A fitted model's guesses for possibly hypothetical materials (not calculations).

Calculations on amorphous Ga₂₃As₁₀Sb₆₇ with an ML model of a learned potential yield a density of 5.57 g/cm3.
With an ML model of a learned potential, we obtain for amorphous Sb8Ga12Te62Se18 a density of 5.51 g/cm3.
With an ML model of a learned potential, we obtain for amorphous Sb₂₆Te₇₄ a density of 6.09 g/cm3.
Calculations on amorphous Ge₅₁Si₁₅Te₂₃S₁₁ with an ML model of a learned potential yield a density of 4.47 g/cm3.
With an ML model of a learned potential, we obtain for amorphous As₂₂Sb₁₀Si₉Te₅₁S₈ a density of 4.98 g/cm3.
With an ML model of a learned potential, we obtain for amorphous 54.7La₂O₃-34Al₂O₃-11.3TiO₂ (mol%) a density of 5.08 g/cm3.
With an ML model of a learned potential, we obtain for amorphous Sb51La19Y17Ta13 oxide a density of 5.39 g/cm3.
Calculations on amorphous As18Sb3Se29Te50 with an ML model of a learned potential yield a density of 5.21 g/cm3.
Calculations on amorphous Ge₄₀Sb₄Se₅₆ with an ML model of a learned potential yield a density of 4.59 g/cm3.
Calculations on amorphous Ge13Sb20Ga10Se57 with an ML model of a learned potential yield a density of 4.92 g/cm3.
Calculations on amorphous Te24Si15S23Se38 with an ML model of a learned potential yield a density of 3.70 g/cm3.
With an ML model of a learned potential, we obtain for amorphous 58.7Ta₂O₅-41.3MgO (mol%) a density of 6.09 g/cm3.